Estimates for ideal, clean interfaces

ML-predicted r2SCAN+rVV10 gives La(100) [Fm-3m] on top of DyCl<sub>3</sub>(001) [Cmcm] (remark: this method failed a lab check: work of separation) a separation work of 1.45 J m-2.
ML-predicted r2SCAN+rVV10 predicts that Sn(110) [I4<sub>1</sub>/amd] on top of FeNi<sub>3</sub>(111) [Pm-3m] has a separation work of 2.65 J m-2.